{"formula": "trigonal ordered W0.5Mo0.5OS", "sg": "P-3m1, trigonal", "xc": "ML-r²SCAN+rVV10", "remark": "without LO-TO splitting", "top optical phonon [cm⁻¹]": 655}
{"formula": "monoclinic LiTlI4", "sg": "P2/m, monoclinic", "xc": "ML-r²SCAN+D4", "remark": "without LO-TO splitting", "top optical phonon [cm⁻¹]": 219}
{"formula": "BaTi2SnO6", "sg": "R3m", "xc": "ML-DFT (r2SCAN)", "remark": "without LO-TO splitting", "top optical phonon [cm⁻¹]": 790}
{"formula": "tetragonal Ba2ThO6", "sg": "P42/nmc, tetragonal", "xc": "ML-r²SCAN+rVV10", "remark": "without LO-TO splitting", "top optical phonon [cm⁻¹]": 976}
{"formula": "tetragonal Rb3Na3CoS4", "sg": "P-42m, tetragonal", "xc": "ML-DFT (r2SCAN)", "remark": "without LO-TO splitting", "top optical phonon [cm⁻¹]": 287}
{"formula": "orthorhombic Sr6Si2Ge5", "sg": "Imm2, orthorhombic", "xc": "ML-DFT (r2SCAN)", "remark": "without LO-TO splitting", "top optical phonon [cm⁻¹]": 355}
{"formula": "rhombohedral CsDyS2", "sg": "R-3m, rhombohedral", "xc": "ML-r²SCAN+rVV10", "remark": "without LO-TO splitting", "top optical phonon [cm⁻¹]": 278}
{"formula": "orthorhombic TlAgPbF6", "sg": "Cmc21, orthorhombic", "xc": "ML-DFT (r2SCAN)", "remark": "without LO-TO splitting", "top optical phonon [cm⁻¹]": 450}
{"formula": "orthorhombic Sc6TiZn", "sg": "Imma, orthorhombic", "xc": "ML-DFT (r2SCAN)", "remark": "without LO-TO splitting", "top optical phonon [cm⁻¹]": 242}
{"formula": "monoclinic Zn3OsO6", "sg": "P21/c, monoclinic", "xc": "ML-PBEsol+U", "remark": "without LO-TO splitting", "top optical phonon [cm⁻¹]": 760}
{"formula": "BaNbSbO6", "sg": "P-31c", "xc": "ML-DFT (r2SCAN)", "remark": "without LO-TO splitting", "top optical phonon [cm⁻¹]": 704}
{"formula": "hexagonal Na2YBiTe4", "sg": "P63/mmc, hexagonal", "xc": "ML-r²SCAN+rVV10", "remark": "without LO-TO splitting", "top optical phonon [cm⁻¹]": 189}
{"formula": "orthorhombic Ca2BiPtO6", "sg": "Cmc21, orthorhombic", "xc": "ML-r²SCAN+U", "remark": "without LO-TO splitting", "top optical phonon [cm⁻¹]": 650}
{"formula": "orthorhombic Sr23HgSi8O40", "sg": "Pmm2, orthorhombic", "xc": "ML-DFT (r2SCAN)", "remark": "without LO-TO splitting", "top optical phonon [cm⁻¹]": 979}
{"formula": "rhombohedral ZnSiO3", "sg": "R-3, rhombohedral", "xc": "ML-DFT (r2SCAN)", "remark": "without LO-TO splitting", "top optical phonon [cm⁻¹]": 796}
{"formula": "cubic Sr2Ir", "sg": "Fm-3m, cubic", "xc": "ML-DFT (r2SCAN)", "remark": "without LO-TO splitting", "top optical phonon [cm⁻¹]": 141}
{"formula": "orthorhombic CsScSnPb4Se7", "sg": "Pmc21, orthorhombic", "xc": "ML-r²SCAN+rVV10", "remark": "without LO-TO splitting", "top optical phonon [cm⁻¹]": 233}
{"formula": "orthorhombic CsSn2CuSe4", "sg": "Cmcm, orthorhombic", "xc": "ML-r²SCAN+rVV10", "remark": "without LO-TO splitting", "top optical phonon [cm⁻¹]": 208}
{"formula": "cubic Gd2Fe3O12", "sg": "Ia-3d, cubic", "xc": "ML-DFT (r2SCAN)", "remark": "without LO-TO splitting", "top optical phonon [cm⁻¹]": 968}
{"formula": "monoclinic Ca2BiTaO6", "sg": "P21, monoclinic", "xc": "ML-DFT (r2SCAN)", "remark": "without LO-TO splitting", "top optical phonon [cm⁻¹]": 781}
{"formula": "monoclinic KCoHfS3", "sg": "P21/m, monoclinic", "xc": "ML-DFT (r2SCAN)", "remark": "without LO-TO splitting", "top optical phonon [cm⁻¹]": 360}
{"formula": "monoclinic Hg2VAg4", "sg": "C2/m, monoclinic", "xc": "ML-DFT (r2SCAN)", "remark": "without LO-TO splitting", "top optical phonon [cm⁻¹]": 190}
{"formula": "monoclinic Sr15Er10In6Ge9", "sg": "P21, monoclinic", "xc": "ML-r²SCAN+rVV10", "remark": "without LO-TO splitting", "top optical phonon [cm⁻¹]": 202}
{"formula": "tetragonal SrBe3HgTe4S", "sg": "I-42m, tetragonal", "xc": "ML-DFT (r2SCAN)", "remark": "without LO-TO splitting", "top optical phonon [cm⁻¹]": 543}